# Neural-network predictions for materials that may not exist (not simulated directly)

Cd2ScS3 (P-3m1, #164) by ML-r2SCAN+rVV10 -> magnetization M 0.000 Bohr magnetons per atom
Nb7Pt2C6 (P2, #3) by ML-DFT-r2SCAN -> magnetization M 0.000 Bohr magnetons per atom